# Surrogate-model predictions

Calculations on the (210) surface of LiCuAl2S4 (Pmn21) with ML-r2SCAN+rVV10 yield a surface energy σ of 0.70 J m-2. With ML-r2SCAN+rVV10, we obtain for the (100) surface of LaScBiTe2 (Ibam) a surface energy σ of 0.60 J m-2. With ML-r2SCAN meta-GGA, we obtain for a (10-1) slab of NbIr2Te3 (P2_1/m) a surface energy σ of 0.08 J m-2. With ML-r2SCAN meta-GGA, we obtain for the (10-10) surface of Nb7Fe6B8 (P6/m) a surface energy σ of 3.21 J m-2. Calculations on a (10-1) slab of Mg4Au2Ga5 (P2/m) with ML-DFT (PBEsol) yield a surface energy σ of 0.79 J m-2. With ML-r2SCAN+rVV10, we obtain for the (10-2) surface of C4H7O2N (P21) a surface energy σ of 0.19 J m-2. Calculations on the (211) surface of RbK2N (Fm-3m) with ML-r2SCAN meta-GGA yield a surface energy σ of 0.21 J m-2. Calculations on the (101) surface of TiTaRu2 (P4/mmm) with ML-r2SCAN meta-GGA yield a surface energy σ of 2.59 J m-2. With ML-r2SCAN meta-GGA, we obtain for a (0001) slab of Sc2Se (P6_3/mmc) a surface energy σ of 1.07 J m-2. Calculations on a (110) slab of InP2 (Pna2_1) with ML-r2SCAN meta-GGA yield a surface energy σ of 0.63 J m-2. Calculations on a (310) slab of LiZr2S4 (Fd-3m) with ML-r2SCAN+rVV10 yield a surface energy σ of 0.80 J m-2. With ML-r2SCAN meta-GGA, we obtain for a (131) slab of Ca3Zr2Sn2Ge (Cmcm) a surface energy σ of 1.00 J m-2. With ML-r2SCAN+rVV10, we obtain for a (20-23) slab of Cu6InGe (P-6m2) a surface energy σ of 1.44 J m-2. Calculations on a (112) slab of LaTi2Ru (Cmcm) with ML-r2SCAN meta-GGA yield a surface energy σ of 1.33 J m-2. Calculations on a (011) slab of VN (Pnma) with ML-r2SCAN meta-GGA yield a surface energy σ of 2.15 J m-2. Calculations on a (100) slab of Sr4In2N (I4_1/amd) with ML-r2SCAN meta-GGA yield a surface energy σ of 0.62 J m-2.